Estimates from a network trained on simulations for known or invented materials.

Si<sub>2</sub>GeTe<sub>6</sub> (Ibam), boron replacing germanium (B<sub>Ge</sub>) by ML-DD-RSH-CAM (remark: further charges may be stable) => transition level above valence band (0/-1) 0.23 eV
BaSb<sub>2</sub>F<sub>12</sub> (P-1), tin replacing antimony (Sn<sub>Sb</sub>) by ML-HSE (remark: further charges may be stable) => transition level above valence band (0/-1) 2.24 eV
CaTi2O5 (Pbam), Al on Ti's site by ML-r2SCAN with HSE06 band edges (remark: further charges may be stable) => transition level above valence band (0/-1) 1.05 eV
Bi<sub>2</sub>Ba<sub>4</sub>Se (I-42d), lead replacing bismuth (Pb<sub>Bi</sub>) by ML-HSE (remark: further charges may be stable) => transition level above valence band (0/-1) 0.41 eV
RaLiB<sub>3</sub>S<sub>6</sub> (Cc), hydrogen replacing sulfur (H<sub>S</sub>) by ML-r2SCAN+rVV10 with HSE06 band edges (remark: further charges may be stable) => transition level above valence band (0/-1) 2.38 eV
KZn2(BO3)Cl2 (R32, No. 155), oxygen-site nitrogen by ML-HSE (remark: further charges may be stable) => transition level above valence band (0/-1) 3.11 eV
CuAl3P2Se2 (P-4m2), Te on P's site by ML-DD-RSH-CAM (remark: further charges may be stable) => transition level above valence band (0/-1) 2.29 eV
suredaite (SnPbS<sub>3</sub>), hydrogen interstitial defect (H<sub>i</sub>) by ML-DD-RSH-CAM (remark: further charges may be stable) => transition level above valence band (0/-1) 1.63 eV
Zn<sub>12</sub>CuTlS<sub>14</sub> (Fmmm), zinc vacancy (V<sub>Zn</sub>) by ML-r2SCAN+rVV10 with HSE06 band edges (remark: further charges may be stable) => transition level above valence band (0/-1) 0.31 eV
Bi2(SeO3)2(SeO4) (C2/c), N on O's site by ML-r2SCAN with HSE06 band edges (remark: further charges may be stable) => transition level above valence band (0/-1) 1.92 eV
SnInAuS<sub>3</sub> (Cmcm), sulfur vacancy (V<sub>S</sub>) by ML-r2SCAN with HSE06 band edges (remark: further charges may be stable) => transition level above valence band (0/-1) 1.07 eV
BaSi<sub>2</sub> (Pc), hydrogen interstitial defect (H<sub>i</sub>) by ML-HSE (remark: further charges may be stable) => transition level above valence band (0/-1) 0.79 eV
Sn<sub>2</sub>Zn<sub>2</sub>AsP<sub>3</sub> (C2), nickel replacing zinc (Ni<sub>Zn</sub>) by ML-r2SCAN with HSE06 band edges (remark: further charges may be stable) => transition level above valence band (0/-1) 0.83 eV
CdMg<sub>2</sub>Sb<sub>6</sub> (I4<sub>1</sub>22), antisite cadmium on the magnesium sublattice (Cd<sub>Mg</sub>) by ML-HSE (remark: further charges may be stable) => transition level above valence band (0/-1) 1.20 eV
Bi<sub>3</sub>Mg<sub>4</sub>K (P4/mmm), carbon replacing bismuth (C<sub>Bi</sub>) by ML-r2SCAN+rVV10 with HSE06 band edges (remark: further charges may be stable) => transition level above valence band (0/-1) 0.03 eV
GaAgO<sub>2</sub> (P6<sub>3</sub>/mmc), boron replacing gallium (B<sub>Ga</sub>) by ML-r2SCAN with HSE06 band edges (remark: further charges may be stable) => transition level above valence band (0/-1) 2.69 eV